Estimated by a model fitted to DFT

## 4H-SiC, Bi on Si's site next to interstitial N
ML-predicted HSE06 results
defect-pair binding energy for Bi_Si(+1) + N_i(+1) → Bi_Si–N_i(+2): -0.58 eV

## alpha-quartz SiO2 (P3221), Fe_Si-N_i pair
ML-predicted HSE06 results
binding energy of the complex formed via Fe_Si(-1) + N_i(0) → Fe_Si–N_i(-1): 0.63 eV

## zinc-blende CdTe, nearest-neighbor pair of interstitial K and interstitial H
ML-predicted HSE06 results
E_B (neutral): 0.94 eV

## wurtzite AlN, Mn on Al's site next to Zr on Al's site
ML-estimated HSE06 results
binding energy with the Fermi level at the valence band's top: -1.02 eV

## litharge-type SnO, nearest-neighbour pair of an interstitial Li atom and the H_i defect
surrogate HSE06 results
binding energy (positive if they attract) (between neutral defects): -0.03 eV

## monoclinic HfO2, substitutional Sc on the Hf sublattice next to a Fe_i interstitial
estimated HSE06 results
neutral complex dissociation energy: 3.58 eV

## bixbyite In2O3, V_In defect directly beside Na on the In sublattice
estimated HSE06 results
binding energy (positive if they attract) (between neutral defects): 1.99 eV

## wurtzite GaN, single Cu interstitial immediately neighbouring substitutional As on the N site
estimated HSE06 results
Fermi-level-dependent binding energy at the valence band's top: -0.02 eV

## β-Ga2O3, lithium interstitial beside carbon replacing a gallium atom
surrogate HSE06 results
pair binding energy (C_Ga(+2) + Li_i(+1) → C_Ga–Li_i(+3)): 0.03 eV

## ZnTe (F-43m), P_Te substitutional defect in the first coordination shell of the Sn_Zn substitutional defect
ML-HSE06 results
binding energy (positive if they attract) (P_Te(-1) + Sn_Zn(+2) → P_Te–Sn_Zn(+1)): 0.95 eV

## C (Fd-3m), Si_C substitutional defect as a nearest neighbour of interstitial F
estimated HSE06 results
binding energy (positive if they attract) (Si_C(0) + F_i(-1) + h⁺ → Si_C–F_i(0)): 0.55 eV

## cubic GaAs, O on As's site next to interstitial Mn
estimated HSE06 results
binding energy (positive if they attract) (Fermi level at the conduction band's bottom): 0.87 eV

## 3C-GaP, interstitial iron next to an extra, interstitial lithium atom
ML-estimated HSE06 results
stabilization energy of the pair in Fe_i(0) + Li_i(+1) → Fe_i–Li_i(+1): 0.17 eV

## rutile GeO2, Sb on Ge's site next to interstitial C
surrogate HSE06 results
reaction energy gain for Sb_Ge(+1) + C_i(+2) → Sb_Ge–C_i(+3): -0.55 eV

## 2H-MoS2 (P63/mmc), V_S-Co_i pair
surrogate HSE06 results
association energy for v_S(-1) + Co_i(+1) → v_S–Co_i(0): 1.21 eV

## α-Al2O3 (R-3c), nearest-neighbor pair of substitutional W on the Al sublattice and a Ga_Al substitution
ML-estimated HSE06 results
binding energy (positive if they attract) (Ga_Al(0) + W_Al(0) → Ga_Al–W_Al(0)): -0.01 eV